Q: What does ML-r2SCAN meta-GGA give for melt-quenched amorphous Co0.63Fe0.19Nb0.12B0.06 (remark: a learned potential made the glass)?
A: The E_form is 0.06 eV atom⁻¹.

Q: What does ML-r2SCAN+rVV10 give for glassy Ge0.15Sb0.29Se0.56 (remark: a learned potential made the glass)?
A: The E_form is -0.16 eV atom⁻¹.

Task: estimate the ML-r2SCAN+rVV10 result for glassy HfPZnOxNy (Hf:P:Zn = 52:30:18, O:N = 80:20) (remark: a learned potential made the glass).
Answer: E_form -2.72 eV atom⁻¹

Q: What does ML-r2SCAN+rVV10 give for glassy Sn0.19Ge0.17Si0.2Te0.44 (remark: a learned potential made the glass)?
A: The E_form is 0.01 eV atom⁻¹.

Q: What does ML-r2SCAN+rVV10 give for glassy Al0.54Si0.24Ba0.22O1.51 (remark: a learned potential made the glass)?
A: The E_form is -3.22 eV atom⁻¹.

Q: What does ML-r2SCAN+rVV10 give for glassy Zn0.29Mg0.29Hf0.27Ga0.15O1.345 (remark: a learned potential made the glass)?
A: The E_form is -2.70 eV atom⁻¹.

Q: What does ML-r2SCAN+rVV10 give for glassy Zr0.36Ga0.25Ti0.25Zn0.14O1.735 (remark: a learned potential made the glass)?
A: The E_form is -2.98 eV atom⁻¹.

Task: estimate the ML-r2SCAN+rVV10 result for glassy SiWAlBOxNy (Si:W:Al:B = 41:23:22:14, O:N = 82:18) (remark: a learned potential made the glass).
Answer: E_form -2.40 eV atom⁻¹

Q: What does ML-r2SCAN+rVV10 give for amorphous Sb14Ge8Se52Te26 (remark: a learned potential made the glass)?
A: The E_form is -0.06 eV atom⁻¹.

Q: What does ML-r2SCAN+rVV10 give for amorphous Al60Si28La12 oxide (remark: a learned potential made the glass)?
A: The E_form is -3.22 eV atom⁻¹.

Task: estimate the ML-r2SCAN+rVV10 result for amorphous Si75Al16B9 oxide (remark: a learned potential made the glass).
Answer: E_form -2.95 eV atom⁻¹

Task: estimate the ML-r2SCAN meta-GGA result for melt-quenched amorphous Cu0.61Y0.39 (remark: a learned potential made the glass).
Answer: E_form -0.16 eV atom⁻¹